Machine-learning estimates, not calculations

Q: What does ML-predicted r2SCAN+rVV10 give for MoSi2(001) (I4/mmm) on LiOH(001) (P4/nmm) (remark: this method failed a lab check: work of separation)?
A: The work of interfacial separation is 0.31 J m-2.

Task: estimate the ML-predicted r2SCAN+rVV10 result for Zr2Se(110) (Pnnm) on TiSi2(010) (Cmcm).
Answer: work of interfacial separation 3.69 J m-2

Q: What does ML-predicted r2SCAN+rVV10 give for AgYTe2(101) (P-42_1m) on KTbS2(0001) (R-3m)?
A: The work of interfacial separation is 0.38 J m-2.

Q: What does ML-predicted r2SCAN+rVV10 give for ScS(100) (Fm-3m) on NaMgF3(001) (Pnma) (remark: this method failed a lab check: work of separation)?
A: The work of interfacial separation is 0.62 J m-2.

Q: What does ML-predicted r2SCAN+rVV10 give for FeNi3(110) (Pm-3m) on BN(110) (F-43m) (remark: this method failed a lab check: work of separation)?
A: The work of interfacial separation is 2.58 J m-2.

Q: What does ML-predicted r2SCAN+rVV10 give for R-3m PtTe(0001) on P63/mmc Hf(0001)?
A: The work of interfacial separation is 2.35 J m-2.

Task: estimate the ML-predicted r2SCAN+rVV10 result for MoB2(10-14) (R-3m) on Ti5Al2C3(0001) (R-3m).
Answer: work of interfacial separation 4.79 J m-2

Task: estimate the ML-predicted r2SCAN+rVV10 result for Ta2Si(101) (I4/mcm) on CuGaS2(101) (I-42d) (remark: this method failed a lab check: work of separation).
Answer: work of interfacial separation 2.01 J m-2

Task: estimate the ML-predicted r2SCAN+rVV10 result for Nb5N6(10-10) (P6_3/mcm) on CdP2(010) (Pna2_1) (remark: this method failed a lab check: work of separation).
Answer: work of interfacial separation 2.03 J m-2

Q: What does ML-predicted r2SCAN+rVV10 give for TiSi2(010) (Cmcm) on V(100) (Im-3m)?
A: The work of interfacial separation is 4.51 J m-2.

Q: What does ML-predicted r2SCAN+rVV10 give for RuB2(100) (Pmmn) on W(100) (Im-3m)?
A: The work of interfacial separation is 5.1 J m-2.

Q: What does ML-predicted r2SCAN+rVV10 give for TbHg(111) (Pm-3m) on TiO2(101) (P4_2/mnm) (remark: this method failed a lab check: work of separation)?
A: The work of interfacial separation is 2.87 J m-2.